ML-r²SCAN gives Mn2V18Ag3Ge12C4 [Cm, #8] a largest sphere-integrated spin magnetisation of 3.27 μ_B.

ML-r²SCAN gives intermetallic Al3V2Sn2Ru4 [P6/mmm, #191] a largest sphere-integrated spin magnetisation of 1.26 μ_B.

ML-r²SCAN gives intermetallic Y3NiPd [P2/m, #10] a largest sphere-integrated spin magnetisation of 0.10 μ_B.

ML-r²SCAN+U+rVV10 gives MoICl3 [P-1] a largest sphere-integrated spin magnetisation of 1.53 μ_B.